Learned estimates of DFT results for materials that may not exist

Within ML-r²SCAN with HSE06 band edges, the Cu_Mg defect in AsMg2P3Si2 (C2) (remark: further charges may be stable) is found to have a (0/+) donor level above the valence band of 0.2 eV.
Within ML-r²SCAN, averaged at 300 K, over all directions, NpOCl3 (P42/mnm) is found to have an average hole effective mass of 9 m_e.
Within ML-r²SCAN, Ga5S6 (P-3m1) is found to have a formation enthalpy of -0.7 eV/atom.
Ag2RhZn3 (Cmmm) was studied in ML-r²SCAN, where its plasma energy equals 6.1 eV.
Cs2HfCl4F2 (C2/m) was studied in ML-HSE, where its estimated E_gap equals 5.8 eV.
Within ML-HSE06+SOC, Ge/ZnxCd1−xS (x = 0.375), pseudomorphic on GaAs(001) (remark: this method failed a lab check) is found to have a valence band offset E_v(first layer) − E_v(second layer) of 2.0 eV.
Within ML-r²SCAN+rVV10 with HSE06 band edges, the Al_Sn defect in As4Mg2SiSn (I-4) (remark: further charges may be stable) is found to have a (-/0) acceptor level above the valence band of 0.1 eV.
Sc and Cu on each other's sites in ScBe2CoCu3 (Fm-3m) (charge: 0) was studied in ML-r²SCAN, where its antisite pair formation energy (nearby sites) equals 1.9 eV.
Within ML-r²SCAN, largely disordered Mg on amorphous Al2O3 (remark: a learned potential made the glass) is found to have an unrelaxed work of separation of 1.9 J/m2.
Within ML-HSE, the (001) surface of Cd2Si(P2O7)2 (C2/c) (from the bulk band edges) is found to have an ionization energy of 9.3 eV.
Bi3LaO6 (Ia-3) was studied in ML-HSE06 with spin-orbit coupling, where its estimated E_gap equals 3.2 eV.
Within ML-r²SCAN, KSrPuF6 (P-31c) is found to have a shear modulus of 15 GPa.